A fitted model's guesses for known or invented materials (not calculations)

When amorphous Ti50Al28Hf22 oxide is calculated with ML-DFT-r2SCAN (remark: a learned potential made the glass), the low-frequency dielectric constant is 20.
We ran ML-DFT-r2SCAN on bismuth-germanium-antimony-sulfur glass (28 at.% Bi, 7 at.% Ge, 20 at.% Sb and 45 at.% S) (remark: a learned potential made the glass) and found that its low-frequency dielectric constant is 26.
We ran ML-DFT-r2SCAN on Bi-Zr-Al-O glass (cation ratio Bi:Zr:Al = 66:28:6) (remark: a learned potential made the glass) and found that its low-frequency dielectric constant is 25.
We ran ML-DFT-r2SCAN on Al26.71Hf13.57Si1.27Zr0.85O29.96N27.65 glass (remark: a learned potential made the glass) and found that its low-frequency dielectric constant is 14.
We ran ML-DFT-r2SCAN on Ga-Ti-Si-O glass (cation ratio Ga:Ti:Si = 40:34:26) (remark: a learned potential made the glass) and found that its low-frequency dielectric constant is 11.
When tin-gallium-germanium-tellurium glass (20 at.% Sn, 5 at.% Ga, 19 at.% Ge and 56 at.% Te) is calculated with ML-DFT-r2SCAN (remark: a learned potential made the glass), the low-frequency dielectric constant is 36.
We ran ML-DFT-r2SCAN on amorphous Ta49La27P15Si9 oxide (remark: a learned potential made the glass) and found that its low-frequency dielectric constant is 15.
We ran ML-DFT-r2SCAN on gallium-tantalum-selenium glass (81 at.% Ga, 6 at.% Ta and 13 at.% Se) (remark: a learned potential made the glass) and found that its low-frequency dielectric constant is 19.
When silver-selenium glass (46 at.% Ag and 54 at.% Se) is calculated with ML-DFT-r2SCAN (remark: a learned potential made the glass), the low-frequency dielectric constant is 21.
When Si-P-Sc-O glass (cation ratio Si:P:Sc = 45:37:18) is calculated with ML-DFT-r2SCAN (remark: a learned potential made the glass), the low-frequency dielectric constant is 5.4.
We ran ML-DFT-r2SCAN on silicon-tellurium-sulfur glass (36 at.% Si, 6 at.% Te and 58 at.% S) (remark: a learned potential made the glass) and found that its low-frequency dielectric constant is 5.2.
When (Si0.78Sn0.22)O2 glass is calculated with ML-DFT-r2SCAN (remark: a learned potential made the glass), the low-frequency dielectric constant is 5.2.
When amorphous Sn84Zr16 oxide is calculated with ML-DFT-r2SCAN (remark: a learned potential made the glass), the low-frequency dielectric constant is 16.
We ran ML-DFT-r2SCAN on Si-Al-P-O glass (cation ratio Si:Al:P = 44:41:15) (remark: a learned potential made the glass) and found that its low-frequency dielectric constant is 4.9.
When Zr-Si-P-O glass (cation ratio Zr:Si:P = 48:45:7) is calculated with ML-DFT-r2SCAN (remark: a learned potential made the glass), the low-frequency dielectric constant is 10.
When amorphous Sn51Si25In16Zn8 oxide is calculated with ML-DFT-r2SCAN (remark: a learned potential made the glass), the low-frequency dielectric constant is 12.